# ML estimates for materials that may not exist (not simulated directly)

At the ML-DFT-r2SCAN level, a-Ge41S42Sb17 (remark: a learned potential made the glass) shows a static dielectric constant ε_0 of 20.8.
At the ML-r2SCAN+rVV10 level, orthorhombic SrGeSe2 (Pnma, orthorhombic) shows a G of 19.9 GPa.
At the ML model of a dielectric-dependent hybrid + SOC level, the junction between potassium niobate and AgTaxNb1−xO3 (x = 0.75), strained to RbTaO3 (001) (remark: this method failed a lab check) shows a CBM of the second layer relative to the first layer of 0.50 eV.
According to ML-DFT-r2SCAN, crystalline Hf3LuC4 on amorphous Al2O3 with 4.5 O/nm² between them (remark: a learned potential made the glass; this method failed a lab check) has an effective work function of 3.56 eV.
According to ML-DFT-r2SCAN, Ba4SnB15O15 (Pna21) (at 300 K) has an isotopically pure κ_ph of 2.57 W/(m·K).
According to ML-r2SCAN+rVV10, the gold (111)/zinc aluminate (001) (spinel type) interface (remark: this method failed a lab check) has an ideal work of separation of 0.74 J/m².
At the ML-DFT-r2SCAN level, trigonal Pb5Bi2Tb4S4O14 (P3, trigonal) shows a low-frequency dielectric constant of 38.0.
At the ML-r2SCAN with HSE06 band edges level, Mg substituting for Ba in trigonal Ba3ZnNb2O9 (barium zinc niobium oxide) (P-3m1, trigonal) (in the growth that favours it most) (remark: further charges may be stable) shows a formation energy ΔE_f with the Fermi level at the center of the bandgap of 1.98 eV.